Estimated by a model fitted to DFT

* wurtzite AlN, complex of a Ge_Al substitution and an extra, interstitial cobalt atom: estimated HSE06 binding energy (positive if they attract) (Ge_Al(+1) + Co_i(0) → Ge_Al–Co_i(+1)) 0.29 eV
* monoclinic HfO2, nearest-neighbor pair of a Sr_Hf substitution and Al in place of one Hf atom: surrogate HSE06 binding energy (attraction positive) for Al_Hf(-1) + Sr_Hf(0) → Al_Hf–Sr_Hf(-1) 1.77 eV
* 4H-SiC [P63mc], vacancy of Si next to interstitial Ni: ML-estimated HSE06 fixed-charge binding energy for v_Si(0) + Ni_i(0) → v_Si–Ni_i(0) 3.08 eV
* zinc-blende GaSb, single Cu atom replacing Ga next to one Co atom in an interstitial position: estimated HSE06 Fermi-level-dependent binding energy at the conduction band's bottom 0.67 eV